ML estimates for real and hypothetical materials (not calculations).

We ran ML-r²SCAN with HSE06 band edges on La5Si3 deposited on GaN (0001) (remark: this method failed a lab check) and found that its electron barrier is 0.42 eV.
We ran ML-r²SCAN with HSE06 band edges on ScB2 deposited on diamond (111) (remark: this method failed a lab check) and found that its electron barrier is 4.37 eV.
We ran ML-r²SCAN with HSE06 band edges on ScSb deposited on In2AsP (001) (remark: this method failed a lab check) and found that its electron barrier is -0.19 eV.
We ran ML-r²SCAN with HSE06 band edges on Nb3In deposited on InGaP2 (001) (remark: this method failed a lab check) and found that its electron barrier is 0.77 eV.
When ZrCo2 deposited on Si (100), with segregated Te is calculated with ML-r²SCAN with HSE06 band edges (remark: this method failed a lab check), the electron barrier is 0.32 eV.
When PtBi on Ga2AsP(001) is calculated with ML-r²SCAN with HSE06 band edges (remark: this method failed a lab check), the electron barrier is 1.23 eV.
When RhO2 deposited on AlGaSb2 (001) is calculated with ML-r²SCAN with HSE06 band edges (remark: this method failed a lab check), the electron barrier is 0.90 eV.
We ran ML-r²SCAN with HSE06 band edges on SrVO3 on InP(001) (remark: this method failed a lab check) and found that its electron barrier is 0.28 eV.
We ran ML-r²SCAN with HSE06 band edges on MgY deposited on AlN (0001) (remark: this method failed a lab check) and found that its electron barrier is 2.52 eV.
When Ru2B3 deposited on 4H-SiC (0001) is calculated with ML-r²SCAN with HSE06 band edges (remark: this method failed a lab check), the electron barrier is 1.36 eV.
We ran ML-r²SCAN with HSE06 band edges on Pt deposited on F-terminated diamond (111) (remark: this method failed a lab check) and found that its electron barrier is 1.72 eV.
We ran ML-r²SCAN with HSE06 band edges on Hf5Ge3 on 4H-SiC(0001) (remark: this method failed a lab check) and found that its electron barrier is 0.94 eV.